Learned estimates of DFT results for real and hypothetical materials (not calculations):

crystal	space group	system	method	remark	result
Hf3Ge2 on InGaP2(001)	-	-	ML-DFT (r2SCAN)	-	interfacial energy 0.1 J/m²
Pb11Zn18O40	C2/m	-	ML-DFT (r2SCAN)	-	modulus of elasticity in shear 48 GPa
BaCa2O3	P2/m	(20-1) surface, from the bulk band edges	ML-DFT (r2SCAN)	-	ionization energy 3.4 eV
junction between AlAs1−xPx (x = 0.125) and ZnS1−xTex (x = 0.75) on a (110) InP substrate	-	-	ML-HSE06+SOC	this method failed a lab check	conduction band step from AlAs0.875P0.125 to ZnS0.25Te0.75 0.2 eV